| formula | space group | case | method | remark | result |
|---|---|---|---|---|---|
| dicopper tin trisulfide | Cmc21, No. 36 | - | ML-r2SCAN meta-GGA | without LO-TO splitting | maximum zone-center phonon frequency (no LO-TO splitting) 348 cm-1 |
| Pa2H16PbC8Br4 | P-1 | - | ML-r2SCAN+rVV10 | - | estimated E_gap 1.79 eV |
| O4PbRh2 | Ama2, No. 40 | (120) surface, from the bulk band edges | ML-HSE06 hybrid DFT | - | ionisation energy 5.55 eV |
| Ge5PbSe7Si6 | P-1, No. 2 | - | ML-HSE06 hybrid DFT | - | estimated E_gap 1.24 eV |